Values estimated by a neural network for possibly hypothetical materials (not calculations).

When Hf$_2$ZrN$_2$ in P$\bar{3}$c1 is calculated with ML-r²SCAN, the predicted energy band gap is 0.00 eV.